Learned estimates of DFT results for possibly hypothetical materials

ML-HSE06 gives Zn4MnTeSe4 (I-4, tetragonal) a predicted energy band gap of 2.41 eV. ML-r2SCAN predicts that CoFeNd2Ge2C (Cm, monoclinic) has a bulk modulus of 96 GPa. ML-r2SCAN gives BiCu on amorphous Al2O3 (remark: a learned potential made the glass; this method failed a lab check) an effective work function of 4.37 eV. ML-r2SCAN+rVV10 with HSE06 band edges gives cubic LaB6 (111) deposited on cubic CaO (100) (remark: this method failed a lab check) a Schottky barrier height for electrons of 2.07 eV. ML-r2SCAN+rVV10 gives amorphous Hf47Zr31Co22 oxide (remark: a learned potential made the glass) a Young's modulus of 136 GPa. ML-r2SCAN with HSE06 band edges predicts that W vacancy in Y2WO6 (P42/mnm) (in the growth that favours it most) (remark: further charges may be stable) has a formation energy (E_F = E_g/2) of 7.82 eV. ML-r2SCAN with HSE06 band edges gives the point defect Be_{Sn} in SnBeSe2 (Pc, monoclinic) (in the growth that favours it most) (remark: further charges may be stable) a formation energy (E_F = E_g/2) of 1.04 eV. ML-r2SCAN gives amorphous Ni44O17Si28H11 at 2.468 g/cm³ (remark: a learned potential made the glass) a static relative permittivity ε_r of 14.8. ML-HSE06 gives Te0.41Sb0.22Se0.19Si0.18 glass (remark: a learned potential made the glass) a predicted bandgap without tail states of 1.77 eV. ML-r2SCAN+rVV10 predicts that the orthorhombic NbB (010)/tetragonal ZrO2 (001) interface, lattice match 2 (remark: this method failed a lab check) has a work of separation of 2.61 J/m2. ML-r2SCAN predicts that the amorphous SiO2/HfO2 interface modified by an oxide layer of 75 at.% Zr and 25 at.% Pr on a cation basis (remark: a learned potential made the glass; this method failed a lab check; the HfO2 is largely crystalline) has a threshold-voltage change (ΔV_TH) of -0.240 V. ML-r2SCAN+rVV10 gives Te0.81As0.09Si0.06Ga0.04 glass (remark: a learned potential made the glass) a density of 5.39 g/cc. ML-HSE06 with spin–orbit coupling gives the junction between GaSb and Hg0.3125Zn0.6875S0.6875Se0.3125, (001) orientation, at the in-plane lattice constant of InP (remark: this method failed a lab check) a valence-band offset (GaSb minus Hg0.3125Zn0.6875S0.6875Se0.3125) of 1.52 eV. ML-r2SCAN with HSE06's shift predicts that silicon zirconium zinc boron oxynitride glass (Si0.58Zr0.21Zn0.13B0.08O1.156N0.449) (remark: a learned potential made the glass; this method failed a lab check) has a predicted Tauc gap of 4.14 eV. ML-r2SCAN+rVV10 gives Bi2Sn2CaSe6 (P31m, trigonal) an E_f of -0.75 eV/atom. ML-HSE06 predicts that CaAg2TiS4 (I222) has a predicted energy band gap of 0.90 eV. ML-r2SCAN predicts that the amorphous SiO2/HfO2 interface modified by an oxide layer of 50 at.% Rb and 50 at.% Ge on a cation basis (remark: a learned potential made the glass; this method failed a lab check; the HfO2 is largely crystalline) has a threshold-voltage change (ΔV_TH) of -1.126 V. ML-r2SCAN predicts that amorphous Y95Zr5 oxide (remark: a learned potential made the glass) has a static relative permittivity ε_r of 18.5. ML-r2SCAN with HSE06 band edges gives interstitial H in ZrO2 (P42/mnm) (remark: further charges may be stable) a transition level ε(1+/0) measured from the VBM of 4.24 eV. ML-r2SCAN with HSE06 band edges gives PdGa5 on top of Ge (111) (remark: this method failed a lab check) a Schottky barrier height for electrons of 0.69 eV. ML-r2SCAN gives Mg2RhGa3 (P63/mmc) an E_f of -0.42 eV/atom. ML-r2SCAN gives AlSn6Ti (P4/mmm, tetragonal) a shear modulus of elasticity of 15.4 GPa. ML-r2SCAN gives Al3Ni12Nb (P4/mmm, tetragonal) a free-carrier plasma frequency of 2.33 eV. ML-r2SCAN predicts that CaSiN2 (P21/c, monoclinic) has a predicted energy band gap of 3.76 eV.